Estimates, from a fitted model

For each compound: ML-estimated enthalpy of formation [eV/at.]; ML-estimated highest phonon frequency [cm⁻¹]; ML-estimated volume per atom [Å³/atom]; ML-estimated Debye temperature [K]; ML-estimated room-temperature thermal conductivity [W/(cm K)]
LiBaN = -0.57 621 20.0 239 0.020
Co2O5Rb4 = -1.5 688 20.1 225 0.018
LaSiO4 = -3.5 975 13.00 465 0.037
Al3Ba = -0.27 317 25.1 322 0.16
S4Si = -0.51 662 24.2 224 0.036
Cl3PdTl = -0.9 329 25.8 139 0.008
F12K3PrY2 = -4.0 438 14.94 348 0.026
monoclinic H3N3W [Cc, #9] = -0.15 3081 10.77 290 0.037